Estimates for ideal, clean interfaces

* La₂BiO₂(101)/CuTe(001) junction: surrogate r2SCAN+rVV10 work of separation 0.75 J/m²
* Y₅Ge₃(0001)/Zr₅Al₃C(0001) junction: surrogate r2SCAN+rVV10 work of separation 3.76 J/m²
* ZnTiO₃(0001)/Na(110) interface: surrogate r2SCAN+rVV10 (remark: this method failed a lab check: a work of adhesion's change between two substrates) work of separation 1.2 J/m²
* Pnma BaCO3(100) on Pnma Ca2Sn(100): surrogate r2SCAN+rVV10 work of separation 0.87 J/m²
* BaSnF₆(011̄2)/MgWO₄(110) junction: surrogate r2SCAN+rVV10 work of separation 1.33 J/m²
* WO₃(001)/TiAl(101) interface: surrogate r2SCAN+rVV10 (remark: this method failed a lab check: a work of adhesion's change between two substrates) work of separation 2.29 J/m²
* Ni₂In₃(0001)/PbTi₃O₇(001) junction: surrogate r2SCAN+rVV10 (remark: this method failed a lab check: work of separation) work of separation 0.87 J/m²
* Ru(0001)/LaRu₂(100) junction: surrogate r2SCAN+rVV10 work of separation 3.89 J/m²
* Mo₅Si₃(100)/Sc₂Si₂O₇(010) junction: surrogate r2SCAN+rVV10 (remark: this method failed a lab check: work of separation) work of separation 1.87 J/m²
* Nb₂AlC(0001)/ZnSiO₃(100) junction: surrogate r2SCAN+rVV10 (remark: this method failed a lab check: work of separation) work of separation 2.72 J/m²
* CoSn₂(110)/VRh₃(111) junction: surrogate r2SCAN+rVV10 work of separation 3.33 J/m²
* β-gallia-type Ga₂O₃(010)/Nb(110) interface: surrogate r2SCAN+rVV10 (remark: this method failed a lab check: a work of adhesion's change between two substrates) work of separation 3.37 J/m²
* Cu₂MgSiS₄(010)/CaO(100) junction: surrogate r2SCAN+rVV10 work of separation 0.41 J/m²
* LaZn₅(101̄0)/V(111) junction: surrogate r2SCAN+rVV10 work of separation 3.65 J/m²
* WC(112̄0)/Nd(0001) junction: surrogate r2SCAN+rVV10 work of separation 3.35 J/m²
* TaP(103)/InNbO₄(110) junction: surrogate r2SCAN+rVV10 (remark: this method failed a lab check: work of separation) work of separation 1.09 J/m²
* Pd₅B₂(100)/Cu₃Al(100) junction: surrogate r2SCAN+rVV10 work of separation 3.18 J/m²
* Ca(100)/KI(100) junction: surrogate r2SCAN+rVV10 (remark: this method failed a lab check: work of separation) work of separation 0.21 J/m²
* Sr₃Ti₂O₇(001)/KN₃(001) junction: surrogate r2SCAN+rVV10 work of separation 0.32 J/m²
* Li₂Te(110)/GaP(110) junction: surrogate r2SCAN+rVV10 work of separation 0.46 J/m²
* Fm-3m ScSb(100) on Pnma PbCl2(100): surrogate r2SCAN+rVV10 (remark: this method failed a lab check: work of separation) work of separation 0.63 J/m²
* R-3m B13C2(01-12) on Fd-3m ZrW2(110): surrogate r2SCAN+rVV10 work of separation 5.05 J/m²
* Fm-3m Co2MnAl(100) on Pm-3m PrCd(110): surrogate r2SCAN+rVV10 work of separation 2.84 J/m²
* FeAs₂(010)/tetragonal ZrO₂(001) junction: surrogate r2SCAN+rVV10 work of separation 0.77 J/m²